Neither calculated nor measured, every value below is a machine-learned model's estimate of what the named method would find. Some random noise has been added.

For TiAl(101) in contact with HfO₂(110) (polar orthorhombic hafnia type) across an interface containing O at an areal density of 12.3 nm^-2 (remark: not checked against measurements), estimated r2SCAN gives the interfacial work of separation (both surfaces relaxed, impurity retained by the one that binds it more strongly) as 1.57 J m-2.
The estimated r2SCAN functional places the relaxed separation work for Au(111) on rhombohedral trifluoride-structured AlF₃(011̄2) with H at a dose of 1.4e15 cm^-2 trapped beneath the film (remark: not checked against measurements) at 0.1 J m-2.
[estimated r2SCAN+rVV10] The work of separation (relaxed separated slabs minus the joined interface, per unit area, with the impurity on its preferred side) for anti-rutile-structured Ti₂N(111) coated with Bi(0001), with an amount of Cr equivalent to 2.00 ML at the boundary (remark: this method has passed no lab check, and failed one on pairs that react) is 2.3 J m-2.
This section concerns the interface between Mg(0001) and V-terminated A15-structured V₃Si(001) containing an amount of O equivalent to 1/3 ML (remark: this method has passed no lab check, and failed one on pairs that react), whose relaxed film-substrate work of separation in estimated r2SCAN+rVV10 is 1.5 J m-2.
System: RuAl(110) in contact with orthorhombic perovskite-structured YAlO₃(100) across an interface containing 10.5 atoms of Cr per square nanometre (remark: not checked against measurements); functional: estimated r2SCAN; work of separation: about 1.9 J m-2.
If estimated r2SCAN+rVV10 is used for rock salt-structured KBr(001) covered first with Mg at 0.92 monolayer coverage and then with Tl(0001) (remark: this method failed a lab check: a work of adhesion's change between two substrates), the resulting interfacial work of separation (both surfaces relaxed, impurity retained by the one that binds it more strongly) is about 0.4 J m-2.
System: the interface between In(101) and scheelite-structured BaWO₄(001) containing H at a dose of 4.8e14 cm^-2 (remark: not checked against measurements); functional: estimated r2SCAN; work of adhesion (energy per area to part the interface into relaxed surfaces, leaving the impurity where the energy is lower): 0.1 J m-2.
Density functional theory with estimated r2SCAN+rVV10 puts the relaxed separation energy per unit area for the In(101)/HfO₂(100) (polar orthorhombic hafnia type) interface after the addition of 5.3 atoms/nm² of O (remark: this method failed a lab check: a work of adhesion's change between two substrates) at 1.8 J m-2.
Our estimated r2SCAN estimate of the relaxed separation work (lower of the values for leaving the impurity on the film or on the substrate) for Cr(110)/TiSi-terminated Mn5Si3-structured Ti₅Si₃(101̄1) with a sheet density of 3.3e14 Cl atoms per cm² between film and substrate (remark: not checked against measurements) is about 2.3 J m-2.
Note on Pd(001)/fluorite-structured CdF₂(111) with an amount of C equivalent to 1/4 ML between film and substrate (remark: not checked against measurements): relaxed separation energy per unit area with estimated r2SCAN is 0.77 J m-2.
The estimated r2SCAN+rVV10 functional places the relaxed interfacial work of separation for HfO₂(1̄11) (baddeleyite type) covered first with 4.6e14 atoms/cm² of Cl and then with W(110) (remark: this method failed a lab check: a work of adhesion's change between two substrates) at about 0.27 J m-2.
The estimated r2SCAN+rVV10 result for the separation energy per unit area (after relaxation, impurity kept on the side that minimizes the energy) of a layer of Ag(001) on a substrate of ZrO₂(001) (tetragonal zirconia type) with 1.5e14 atoms/cm² of Cl sandwiched between them (remark: this method failed a lab check: a work of adhesion's change between two substrates) is about 0.71 J m-2.
